ML-r2SCAN predicts that amorphous SnO2-Ga2O3-ZnO (molar ratio 85.4:8.1:6.5) (remark: a learned potential made the glass) has a static dielectric constant of 14.3. ML-r2SCAN predicts that amorphous ZrO2-La2O3-Al2O3-SiO2 (molar ratio 54.2:20.8:18.1:6.9) (remark: a learned potential made the glass) has a static dielectric constant of 19.3. ML-r2SCAN predicts that amorphous Si68Al32 oxynitride with 51% N (remark: a learned potential made the glass) has a static dielectric constant of 7.6. ML-r2SCAN predicts that amorphous La2O3-HfO2-TeO2-PbO (molar ratio 46:38:11.7:4.4) (remark: a learned potential made the glass) has a static dielectric constant of 23.1. ML-r2SCAN gives amorphous Si58H33O9 at 1.826 g/cm³ (remark: a learned potential made the glass) a static dielectric constant of 8.3. ML-r2SCAN gives amorphous Si0.97Nb0.03O0.55N0.98 (remark: a learned potential made the glass) a static dielectric constant of 7.34. ML-r2SCAN predicts that amorphous SiO2-B2O3-TiO2 (molar ratio 73.3:11.1:15.6) (remark: a learned potential made the glass) has a static dielectric constant of 4.51. ML-r2SCAN predicts that amorphous Si61Co39 oxynitride with 50% N (remark: a learned potential made the glass) has a static dielectric constant of 9.0. ML-r2SCAN predicts that amorphous In2O3/SnO2-doped ZnO (11.7 mol% In2O3 and 8.9 mol% SnO2) (remark: a learned potential made the glass) has a static dielectric constant of 13.9. ML-r2SCAN gives amorphous Ge51B40C9 oxide (remark: a learned potential made the glass) a static dielectric constant of 4.72. ML-r2SCAN gives amorphous Si0.36Te0.33La0.25Hf0.06O0.82N0.7 (remark: a learned potential made the glass) a static dielectric constant of 17.5. ML-r2SCAN predicts that amorphous Si44Hf37Zr19 oxynitride with 28% N (remark: a learned potential made the glass) has a static dielectric constant of 14.0.